# Estimates from a network trained on simulations for possibly hypothetical materials (not calculations)

lanthanum (111)/BaO-terminated barium stannate (001) interface / ML-r2SCAN+rVV10 / interfacial spacing d: 2.7 angstrom
hexagonal GaPtTi (space group P6_3/mmc, #194) / ML-DFT (r2SCAN) / daylight transmittance of a 10 nm film: 24 %
tetragonal Ni6La5Pt (space group I4, #79) / ML-DFT (r2SCAN) / interband imaginary permittivity ε″ at 5 eV: 7.0
BeZnTe2 (space group Pna21) / ML-r2SCAN+rVV10 / c-axis hole effective mass: 0.9 m0
rhombohedral Mo3V3Ge2 (space group R32, #155) / ML-DFT (r2SCAN) / daylight transmittance of a 10 nm film: 12 %
trigonal Rh10Ga10Al3 (space group P3m1, #156) / ML-DFT (r2SCAN) / elastic tensor component C11: 267 GPa
Ba2Mg10MoN10 (space group Pmmn) / ML-r2SCAN with spin–orbit coupling / valence-band spin-splitting constant: 0.000 eV Å
orthorhombic GdCsSb6Se2O21 (space group Pmm2, #25) / ML-hybrid DFT (HSE06) / refractive index (RI): 1.8